{"compound": "La2Fe9Ge7B", "space_group": "C2/c", "method": "ML-DFT (r2SCAN)", "volumetric mass density [g/cm3]": 7.59}
{"compound": "NiGeF4", "space_group": "Pmn2_1", "method": "ML-hybrid DFT (HSE06)", "below-gap reflectance": 0.0540}
{"compound": "Rb2GeBr5F", "space_group": "I4mm", "method": "ML-r²SCAN+rVV10", "electron m* (∥ c) [mₑ]": 0.50}
{"compound": "Ge8H9BrF3NO", "space_group": "P1", "method": "ML-r²SCAN+rVV10 shifted to the HSE06 gap", "theoretical maximum power conversion efficiency of a 0.5 μm thick solar cell from direct absorption [%]": 1.5}
{"compound": "RbLaNb2O7", "space_group": "P4/mmm", "method": "ML-r²SCAN shifted to the HSE06 gap", "optical birefringence (λ → ∞)": 0.046}
{"compound": "Sb5Te4", "space_group": "I4/m", "method": "ML-DFT (r2SCAN)", "rms Fermi velocity ⟨v_F²⟩^(1/2) [×10⁵ m/s]": 8.3}
{"compound": "Zr6Cr5As", "space_group": "Immm", "method": "ML-DFT (r2SCAN)", "reflectivity at the bottom of the spectral dip [%]": 48.0}
{"compound": "Nb7Zn7Cd7Ge10", "space_group": "P-1", "method": "ML-DFT (r2SCAN)", "smallest eigenvalue of the unscreened plasma frequency tensor [eV]": 2.00}
{"compound": "Zr5Au2Bi", "space_group": "I4/mcm", "method": "ML-DFT (r2SCAN)", "imaginary part of the interband dielectric function at 5 eV": 9.6}
{"compound": "Na2SrMg2S4", "space_group": "C2/m", "method": "ML-r²SCAN + SOC", "spin-splitting coefficient αVB [eV Å]": 0.0000}
{"compound": "Ta5Mn4ZnRh", "space_group": "P-3", "method": "ML-DFT (r2SCAN)", "elastic stiffness C13 [GPa]": 124}
{"compound": "TiMoCu", "space_group": "P4/nmm", "method": "ML-DFT (r2SCAN)", "remark": "probably metallic, and in good metals electrons carry most of the heat", "minimum lattice thermal conductivity [W/mK]": 1.18}